Surrogate-model predictions

Compound, Method, Remark, Result
Ru7B3(10-10) on CoPt(001), ML-predicted r2SCAN+rVV10, -, interface separation energy 4.47 J m⁻²
ytterbium disilicide (10-11) on rhombohedral copper aluminum oxide (11-20), ML-predicted r2SCAN+rVV10, this method failed a lab check: work of separation, interface separation energy 1.06 J m⁻²
niobium(100) on chromia(10-11), ML-predicted r2SCAN+rVV10, this method failed a lab check: work of separation, interface separation energy 3.39 J m⁻²
lanthanum oxychloride (001)/iron(110) interface, ML-predicted r2SCAN+rVV10, this method failed a lab check: a work of adhesion's change between two substrates, work of interfacial separation per unit area 0.69 J m⁻²
hexagonal cobalt(10-11) on chromium aluminum carbide (0001), ML-predicted r2SCAN+rVV10, -, interface separation energy 5.28 J m⁻²
HgCdTe2(001) [zincblende (100)] on Sr4P2O(001), ML-predicted r2SCAN+rVV10, -, interface separation energy 0.78 J m⁻²
diyttrium carbide (10-14) on monoclinic HZO(001) [ferroelectric hafnia (100)], ML-predicted r2SCAN+rVV10, this method failed a lab check: work of separation, interface separation energy 2.45 J m⁻²
P63/mmc Ho(0001) on Pm-3n Cr3Si(100), ML-predicted r2SCAN+rVV10, -, interface separation energy 3.72 J m⁻²
niobium carbide (100) on barium fluoride (110), ML-predicted r2SCAN+rVV10, this method failed a lab check: work of separation, interface separation energy 0.65 J m⁻²
δ-NbN(100) on ScPd3(100), ML-predicted r2SCAN+rVV10, -, interface separation energy 2.39 J m⁻²
K2Pt(111) on thallium chloride (110), ML-predicted r2SCAN+rVV10, -, interface separation energy 0.55 J m⁻²
gallium borate (10-11) on magnesium stannide (110), ML-predicted r2SCAN+rVV10, -, interface separation energy 1.37 J m⁻²
I4/mcm Pt3Ge(101) on I4/mcm W5Si3(101), ML-predicted r2SCAN+rVV10, -, interface separation energy 3.77 J m⁻²
Fm-3m Pd(111) on Pm-3m LuMg(110), ML-predicted r2SCAN+rVV10, -, interface separation energy 4.61 J m⁻²
actinium oxychloride (001) on strontium sulfide (100), ML-predicted r2SCAN+rVV10, -, interface separation energy 0.68 J m⁻²
palladium diarsenide (100) on tin monoxide (001), ML-predicted r2SCAN+rVV10, this method failed a lab check: work of separation, interface separation energy 0.65 J m⁻²
zirconium monosilicide (001) on tetragonal molybdenum dioxide (101), ML-predicted r2SCAN+rVV10, -, interface separation energy 3.01 J m⁻²
tantalum diboride (10-11) on SrMg2Bi2(0001), ML-predicted r2SCAN+rVV10, this method failed a lab check: work of separation, interface separation energy 1.33 J m⁻²
CaIr2P2(0001) on zirconium diselenide (0001), ML-predicted r2SCAN+rVV10, -, interface separation energy 0.95 J m⁻²
trigonal silica(01-11) on Ag2BaSnSe4(001), ML-predicted r2SCAN+rVV10, -, interface separation energy 0.61 J m⁻²
Pm-3m YbIn(110) on Ibam V6Si5(011), ML-predicted r2SCAN+rVV10, -, interface separation energy 2.26 J m⁻²
Sc-terminated scandium diboride (0001)/gold(111) interface, ML-predicted r2SCAN+rVV10, "this method has passed no lab check, and failed one on pairs that react", work of interfacial separation per unit area 3.41 J m⁻²
magnesium titanate (10−14)/cerium(111) interface, ML-predicted r2SCAN+rVV10, this method failed a lab check: a work of adhesion's change between two substrates, work of interfacial separation per unit area 1.74 J m⁻²
R-3m Bi4Se3(0001) on Pm-3m LaPd3(111), ML-predicted r2SCAN+rVV10, -, interface separation energy 1.39 J m⁻²